Estimates from a network trained on simulations (not simulated directly)

Q: What does ML-r²SCAN+rVV10 give for TiSnO3 (space group P21/m) (at 300 K)?
A: The isochoric heat capacity is 2.3 MJ/(m³ K).

Q: What does ML-r²SCAN give for PdCrSnO6 (space group P42nm) (at 300 K)?
A: The isochoric heat capacity is 2.8 MJ/(m³ K).

Q: What does ML-r²SCAN give for Cs2HAsO4 (space group Cmc21) (at 300 K)?
A: The isochoric heat capacity is 1.5 MJ/(m³ K).

Q: What does ML-r²SCAN+U give for Sr2ScVO6 (space group Fm-3m) (at 300 K)?
A: The isochoric heat capacity is 2.8 MJ/(m³ K).

Task: estimate the ML-r²SCAN result for MgCdRa2O4 (space group I-42m) (at 300 K).
Answer: isochoric heat capacity 2.0 MJ/(m³ K)

Q: What does ML-r²SCAN+rVV10 give for CdInSbS (space group R3m) (at 300 K)?
A: The isochoric heat capacity is 1.3 MJ/(m³ K).

Task: estimate the ML-r²SCAN result for Ba5Au2O8 (space group I4/mmm) (at 300 K).
Answer: isochoric heat capacity 2.0 MJ/(m³ K)

Q: What does ML-r²SCAN give for MgInAlS4 (space group I-4) (at 300 K)?
A: The isochoric heat capacity is 1.5 MJ/(m³ K).